Values estimated by a neural network for materials that may not exist (not calculations)

We ran ML-hybrid DFT (HSE06) on Br on the O site (Br_{O}) in Cs2C2O4 (space group P2_1/c) (remark: further charges may be stable) and found that its transition level above valence band (+1/0) is 2.76 eV.

When Cl on S's site in Sc2S3 (space group P-1) is calculated with ML-r2SCAN with HSE06 band edges (remark: further charges may be stable), the transition level above valence band (+1/0) is 2.18 eV.

We ran ML-hybrid DFT (HSE06) on interstitial Cu in Lu2Zn2O5 (space group I41/a) (remark: further charges may be stable) and found that its transition level above valence band (+1/0) is 3.84 eV.

When a vacant Se site (Va_{Se}) in TbAlSe3 (space group C2/m) is calculated with ML-DD-RSH-CAM (remark: further charges may be stable; 4f levels left out), the transition level above valence band (+1/0) is 1.88 eV.

We ran ML-hybrid DFT (HSE06) on Bi on the Pb site (Bi_{Pb}) in BaPbF6 (space group Fm-3m) (remark: further charges may be stable) and found that its transition level above valence band (+1/0) is 2.78 eV.

When Al on the Zn site (Al_{Zn}) in MgHgZn2S4 (space group I-42m) is calculated with ML-hybrid DFT (HSE06) (remark: further charges may be stable), the transition level above valence band (+1/0) is 2.66 eV.

We ran ML-r2SCAN+rVV10 with HSE06 band edges on a vacant P site (Va_{P}) in MgBe8P6 (space group P2/c) (remark: further charges may be stable) and found that its transition level above valence band (+1/0) is 1.26 eV.

When Ge on the Ga site (Ge_{Ga}) in CuCd2GaTe4 (space group Pmn2_1) is calculated with ML-hybrid DFT (HSE06) (remark: further charges may be stable), the transition level above valence band (+1/0) is 0.85 eV.

When Ni on V's site in InVO4 (space group P2/c) is calculated with ML-r2SCAN with HSE06 band edges (remark: further charges may be stable), the transition level above valence band (+1/0) is 0.90 eV.

We ran ML-r2SCAN with HSE06 band edges on Al on the Zn site (Al_{Zn}) in CaZnSi2O6 (space group C2/c) (remark: further charges may be stable) and found that its transition level above valence band (+1/0) is 5.72 eV.

We ran ML-hybrid DFT (HSE06) on the N self-interstitial (N_{i}) in Sr2NbWN5 (space group Cmc2_1) (remark: further charges may be stable) and found that its transition level above valence band (+1/0) is 1.32 eV.

When Sb on the Te site (Sb_{Te}) in ScAl2AsTe3 (space group P3m1) is calculated with ML-r2SCAN+rVV10 with HSE06 band edges (remark: further charges may be stable), the transition level above valence band (+1/0) is 0.01 eV.